Within ML-r2SCAN, ScRhZn$_{3}$ [#63] is found to have a small-sphere absorption in water over the 400–700 nm range of 17.6 μm²/μm³.